Estimated by a model fitted to DFT

Formula; Functional; Work of separation [J/m²]
HoMg (100) [Pm-3m] on top of RhSi (110) [P2₁3]; surrogate r2SCAN+rVV10; 3.32
Pm-3m LaSn3(100) on P63/mmc PtSn(10-10); surrogate r2SCAN+rVV10; 1.55
Ti₅Si₃ (10-10) [P6₃/mcm] on top of WN (10-10) [P-6m2]; surrogate r2SCAN+rVV10; 4.1
NbPd₃ (112) [I4/mmm] on top of Sn (100) [I4₁/amd]; surrogate r2SCAN+rVV10; 2.62